Estimates from a network trained on simulations for known or invented materials (not first-principles results).

ML-r2SCAN+rVV10 predicts that glassy Hf$_{0.7}$Si$_{0.3}$O$_{1.02}$N$_{0.65}$ (remark: a learned potential made the glass) has a formation energy of -2.68 eV/atom.